Estimates from a network trained on simulations (not first-principles results)

| Formula | Space group | System | Method | Remark | Result |
|---|---|---|---|---|---|
| rhombohedral Bi2Se3(0001) with a L12 ScRh3(100) overlayer | - | - | ML-r2SCAN+rVV10 with HSE06 band edges | this method failed a lab check | E_c − E_F at the interface -0.57 eV |
| Zn5Pt6Pd | Immm | - | ML-r2SCAN meta-GGA | - | estimated band gap 0.00 eV |
| Co73Zr24B3 metallic glass | - | - | ML-r2SCAN meta-GGA | a learned potential made the glass | mass per unit volume 8.12 g/cm³ |
| PdGa2O5 | C2/m | - | ML-r2SCAN+rVV10 | - | heat of formation -1.48 eV/atom |
| In9Ga4Ru8 | P4/n | - | ML-HSE06 hybrid DFT | - | estimated band gap 0.00 eV |
| Ni3S8 | R-3 | (10-11) facet | ML-RPBE | - | ΔE_H (RPBE) -0.07 eV |
| Mo6LaN9 | P2 | - | ML-r2SCAN meta-GGA | - | heat of formation -0.71 eV/atom |
| CoAs3H32C28N14 | P21/c | - | ML-r2SCAN+rVV10 | - | hole effective mass m_h* 8.7 m_0 |
| Ag2BaF6 | C2/c | (1 1 1) facet | ML-r2SCAN+rVV10 | - | surface energy γ 0.47 J m-2 |
| KNbAs2O8 | P-3 | - | ML-r2SCAN meta-GGA | - | hole effective mass m_h* 5.7 m_0 |
| SnCo5Y12 | Immm | (0 1 1) facet | ML-r2SCAN meta-GGA | - | E_vac − E_F 3.35 eV |
| CuTb3GeSe7 | P63 | - | ML-r2SCAN meta-GGA | - | bulk elastic modulus 59 GPa |